Machine-learning estimates for known or invented materials (not first-principles results)

crystal & symmetry & method & estimated electronic band gap [eV] \\
\hline
C18H18N2S2 & No. 47 & ML-HSE & 3.5 \\
Bi2InO6 & No. 123 & ML-HSE & 0.0 \\
Se9Ta2 & No. 15 & ML-HSE & 1.3 \\
Rb3PbIO6 & P1 & ML-HSE & 3.4 \\
MgTa2O6 (magnesium tantalate) & No. 67 & ML-HSE & 4.4 \\
F6O8PdS2 & No. 8 & ML-HSE & 2.5 \\
Cd4Ni11SnTe16 & No. 121 & ML-HSEsol & 0.0 \\
C11H11N3O & No. 11 & ML-HSE & 3.6 \\
In3O12Sc5 & No. 230 & ML-G0W0 with spin-orbit coupling & 4.3 \\
CuLaO2 & No. 62 & ML-HSE & 3.5 \\
Cu4Ni2P6Sr3 & No. 139 & ML-HSE & 0.0 \\
Cl2O4Sr & No. 164 & an ML model of an optimally tuned hybrid with spin-orbit coupling & 6.9 \\
Mo2NbS8Ta & No. 38 & ML-HSE06+D3 & 0.3 \\
Sr4Fe4Cu4Se3S9 & P21/m & ML-HSE & 1.5 \\
AsBSe3 & No. 160 & ML-HSE & 1.3 \\
GeHg2P4Zr & No. 121 & ML-HSE & 0.9 \\
Ca4HfO6 & No. 167 & an ML model of an optimally tuned hybrid with spin-orbit coupling & 6.6 \\
K2Nb2O7Zn & No. 139 & ML-HSE & 2.8 \\
CaF4Li2 & No. 97 & ML-HSE & 9.8 \\
KCrO3F (potassium fluorochromate) & No. 9 & ML-HSE06 with spin-orbit coupling & 4.4 \\
Cl9Mn2O12RhSe6 & No. 146 & ML-HSE & 2.4 \\
C14H13N3O2S & P-1 & ML-HSE & 3.3 \\
EuMgBe10Se4S8 & P1 & ML-HSE & 2.6 \\
Cs3K3Sr4Ta2O12 & Cm & ML-HSE & 4.4 \\
CaHPO4 & C2/m & ML-DD-RSH-CAM with spin-orbit coupling & 10.4 \\
Co5Gd5Lu11O48Y11 & No. 1 & ML-HSE & 4.0 \\
C14H22O4 & No. 4 & ML-HSE & 5.5 \\
At3Na3PbSn4Te5 & No. 2 & ML-HSE & 1.1 \\
KGa3Br8 & P4/n & ML-HSE & 4.2 \\
Cu7O6V2 & No. 115 & ML-HSE & 0.0 \\
F16Mg2NiSr4 & No. 146 & ML-HSE & 3.7 \\
Cs4BiSb3 & P21 & ML-HSE & 1.1 \\